Y3Mg2Pt3In [Amm2], neutral Pt vacancy, Pt-rich | ML-r2SCAN | energy of formation 2.68 eV
gamma-Ca2GeO4, Ca-site Pm | ML-HSE06 (remark: further charges may be stable; 4f levels left out) | transition level ε(+1/0) measured from the VBM 4.98 eV
Cr(110) contact to RuSi(100) | ML-r2SCAN+rVV10 with HSE06 band edges (remark: this method failed a lab check) | n-type Schottky barrier height 0.42 eV
TiAl(101)–AlN(10−10) interface | ML-r2SCAN+rVV10 with HSE06 band edges | n-type Schottky barrier height 2.65 eV
crystalline WZr deposited on a-ZrO2 | ML-r2SCAN (remark: a learned potential made the glass; this method failed a lab check) | WF_eff 3.65 eV
CuZn(110)–rutile-type TiO2(100) interface | ML-r2SCAN+rVV10 (remark: this method failed a lab check) | ideal work of separation 0.62 J/m2
Au(100) on a Mo5Si3(101) substrate | ML-r2SCAN+rVV10 (remark: this method failed a lab check) | ideal work of separation 3.26 J/m2
Mg2Sn2As3P [C2], Mg-site Mo, in the growth that favours it most | ML-r2SCAN+rVV10 with HSE06 band edges (remark: further charges may be stable) | energy of defect formation with the Fermi level at the gap centre 2.76 eV
Pnnm InS(101) on P63mc AlN(0001)B, fit 2 | ML-r2SCAN+rVV10 (remark: this method failed a lab check) | ideal work of separation 2.05 J/m2
MnSn intermetallic [P6/mmm], neutral missing Sn atom, Sn-rich | ML-r2SCAN | energy of formation 1.81 eV
Bi2O3-P2O5-SnO2 glass (molar ratio 34.4:25.6:40) | ML-r2SCAN+rVV10 (remark: a learned potential made the glass) | elastic modulus 58 GPa
S in Au at 550 K | ML-r2SCAN | intergranular segregation free energy -0.68 eV
TiTlHI2Cl2 [P63/m] | ML-r2SCANh | low-frequency dielectric constant 17.7
Na(110) on Mo2C(101) (ζ-Fe2N structure) | ML-r2SCAN+rVV10 (remark: this method failed a lab check) | ideal work of separation 1.43 J/m2
La3SbO3 [C2/m], La-site Au, in the growth that favours it most | ML-r2SCAN with HSE06 band edges (remark: further charges may be stable) | energy of defect formation with the Fermi level at the gap centre 1.25 eV
Na0.5Ag0.5NbO3/KNbO3, coherently strained to (001)-oriented SrTiO3 | an ML model of a dielectric-dependent hybrid+SOC (remark: this method failed a lab check) | hole barrier from Na0.5Ag0.5NbO3 into KNbO3 0.76 eV